F_O in scandium vanadate (ScVO4) in Cmcm was studied in ML-r2SCAN with HSE06 band edges (remark: further charges may be stable), where its transition level ε(1+/0) measured from the VBM equals 3.3 eV.